Machine-learned estimates follow: all values approximate what the named method would give, and none is a calculation or measurement. Some random noise has been added.

The association energy (energy released on pairing, with all species neutral) that estimated HSE06 assigns to Pt at an interstitial site directly beside Sn occupying one N site in orthorhombic Si2N2O is about 6.2 eV.
Estimated HSE06 puts the defect-pair binding energy (all species neutral, positive for attraction) for the Ta-on-Ti substitution immediately neighbouring C occupying one Ti site in tetragonal SrTiO3 at about 0.7 eV.
The short answer is that the estimated HSE06 binding energy (cost of moving the two defects far apart, all species neutral) for the vanadium interstitial next to substitutional Zn on the Ga site in β-Ga2O3 is about 4.8 eV.
[estimated HSE06] The pair binding energy (energy of the isolated neutral defects minus that of the neutral pair) for a single O atom replacing As as a nearest neighbour of the Li_i defect in zinc-blende AlAs is 0.5 eV.
